# ML estimates for possibly hypothetical materials (not first-principles results)

crystal, symmetry, method, C12 [GPa]
orthorhombic CuIrPt2Y2Zn3, "Amm2, orthorhombic", ML-DFT (r2SCAN), 110
BaSr2Ca5Ni10As12, C2, ML-r²SCAN+rVV10, 44
orthorhombic FeP4U, "Pbam, orthorhombic", ML-DFT (r2SCAN), 58
trigonal PbSSeSn, "P3, trigonal", ML-r²SCAN+rVV10, 22
trigonal C2Ge2Nb3Zr, "P3m1, trigonal", ML-DFT (r2SCAN), 138
monoclinic AlO6SrTiY, "Pc, monoclinic", ML-DFT (r2SCAN), 127
Y2IrS5, Pbam, ML-DFT (r2SCAN), 55
hexagonal Ga2NbV, "P-6m2, hexagonal", ML-r²SCAN+rVV10, 118
monoclinic AlO8Se2V, "P2_1/c, monoclinic", ML-DFT (r2SCAN), 24
Nb4GeY, P4/mcc, ML-DFT (r2SCAN), 100
rhombohedral BaNi2Ru, "R-3m, rhombohedral", ML-DFT (r2SCAN), 82
orthorhombic LaScTe3, "Pnma, orthorhombic", ML-r²SCAN+rVV10, 38